Surrogate-model predictions:

ML-HSE06 gives PtPdAu3 [P21/m] a predicted bandgap of 0.00 eV. ML-r2SCAN+rVV10 predicts that the (0 0 1) surface of LiYO2 [P4/nmm] has an IP of 4.83 eV.